# Approximate values from a learned model for materials that may not exist

Within ML-r2SCAN+rVV10, Cs2SnSe3 in C2/m is found to have a direction-averaged phonon thermal conductivity of the isotopically pure crystal at 300 K from the Boltzmann transport equation with r2SCAN of 0.34 W/(m K).
Ni3MnSb2O9 in P-3m1 (T = 300 K) was studied in ML-r2SCAN+U, where its k_L (no isotope scattering) equals 10.6 W/(m K).